# Values estimated by a neural network (not first-principles results)

[ML-r2SCAN+U] SnMn3O8 (P6_3mc, no. 186): electron mass (in the ab plane) = 1.58 m_e
[ML-r2SCAN] Mg10Li2H10 (P6_422, no. 181): electron mass (in the ab plane) = 0.78 m_e
[ML-r2SCAN] ordered Rb0.25Na0.75NO3 (R32, no. 155): electron mass (in the ab plane) = 2.30 m_e
[ML-r2SCAN+rVV10] ReRbO2Cl4 (P-42_1m, no. 113): electron mass (in the ab plane) = 11.5 m_e
[ML-r2SCAN] TlV3O12Te2 (I4_1/amd, no. 141): electron mass (in the ab plane) = 8.0 m_e
[ML-r2SCAN+rVV10] Sc2Rb3Cl9 (P321, no. 150): electron mass (in the ab plane) = 6.2 m_e
[ML-r2SCAN] Li6NI2Br (I4/m): electron mass (in the ab plane) = 0.38 m_e
[ML-r2SCAN] AlCsF4 (I4_1/a, no. 88): electron mass (in the ab plane) = 0.51 m_e
[ML-r2SCAN] higher manganese silicide Mn4Si7: electron mass (in the ab plane) = 4.8 m_e
[ML-r2SCAN+rVV10] ordered K1.5Rb0.5AgAs (P3m1, no. 156): electron mass (in the ab plane) = 0.260 m_e
[ML-r2SCAN] LaZrBi3O8 (R-3): electron mass (in the ab plane) = 1.02 m_e
[ML-r2SCAN] ordered AgAl0.5Ga0.5S2 (I-4, no. 82): electron mass (in the ab plane) = 0.220 m_e
[ML-r2SCAN+U] MoMnLa2O6 (I4/mmm, no. 139): electron mass (in the ab plane) = 2.30 m_e
[ML-r2SCAN+rVV10] Bi2TiYbCs2 (P-4m2, no. 115): electron mass (in the ab plane) = 1.03 m_e
[ML-r2SCAN] SrMg2H6 (P4/mmm): electron mass (in the ab plane) = 0.42 m_e
[ML-r2SCAN+U] TaCoBa2O6 (I4/mmm, no. 139): electron mass (in the ab plane) = 5.2 m_e
[ML-r2SCAN+rVV10] HfLi2Cs2S4 (P4_2/mcm, no. 132): electron mass (in the ab plane) = 0.85 m_e
[ML-r2SCAN+rVV10] ordered Ca0.5Ba0.5Te (P-4m2, no. 115): electron mass (in the ab plane) = 0.50 m_e
[ML-r2SCAN] ScF3 (P6_3/mmc, no. 194): electron mass (in the ab plane) = 6.3 m_e
[ML-r2SCAN] GaCoC3N3 (R-3, no. 148): electron mass (in the ab plane) = 5.5 m_e
[ML-r2SCAN] AlScYLaO6 (P4_2, no. 77): electron mass (in the ab plane) = 2.01 m_e
[ML-r2SCAN+rVV10] Fr2RaAt2F2 (I4/mmm): electron mass (in the ab plane) = 0.31 m_e
[ML-r2SCAN+U] Ti2CoCaO6 (R3, no. 146): electron mass (in the ab plane) = 6.9 m_e
[ML-r2SCAN] FeIn3H4NF13 (I-4, no. 82): electron mass (in the ab plane) = 37 m_e
[ML-r2SCAN] TiSc3Li3S8 (R-3m, no. 166): electron mass (in the ab plane) = 1.09 m_e
[ML-r2SCAN+rVV10] UY3K3Se8 (R-3m, no. 166): electron mass (in the ab plane) = 3.6 m_e
[ML-r2SCAN+rVV10] AuRbBrCl2 (I4/mmm, no. 139): electron mass (in the ab plane) = 0.159 m_e
[ML-r2SCAN+rVV10] Sr2SeI2 (R-3m, no. 166): electron mass (in the ab plane) = 0.46 m_e
[ML-r2SCAN] HfSrSi3O9 (P-6c2, no. 188): electron mass (in the ab plane) = 0.61 m_e
[ML-r2SCAN+rVV10] AgLaSeTe (R-3m, no. 166): electron mass (in the ab plane) = 0.64 m_e
[ML-r2SCAN+U] Rb2CoV2O7 (P42/mnm): electron mass (in the ab plane) = 14.7 m_e
[ML-r2SCAN+rVV10] Ba8N5Cl (I-4m2, no. 119): electron mass (in the ab plane) = 0.64 m_e